Surrogate-model predictions

Task: estimate the ML-r²SCAN+rVV10 result for F-43m GaAs(110) on P2/c ZnWO4(110).
Answer: separation work 0.7 J/m²

Q: What does ML-r²SCAN+rVV10 give for TiO₂(100) [P4₂/mnm]/trigonal SiO₂(10-11)?
A: The separation work is 2.4 J/m².

Task: estimate the ML-r²SCAN+rVV10 result for α-MoB(001)/tetragonal CrO₂(101).
Answer: separation work 2.7 J/m²

Q: What does ML-r²SCAN+rVV10 give for cubic V₃Ge(100)/α-MoB(001)?
A: The separation work is 4 J/m².